Estimates, from a fitted model

For each compound: ML-estimated refractive index; ML-estimated bulk modulus [GPa]
Fe₂TiMgO₆, 2.39 180
PbCaO3, 2.37 130
CuMg₃O₄, 1.77 152
LiBe4SbO7, 1.77 144
Ba₅Sn₂As₆, 3.20 39.9
K₃TiF₆, 1.39 36.1
triclinic CsFePHO₅ (space group P1̄), 1.75 41.3
Li4HCS3, 1.89 21.2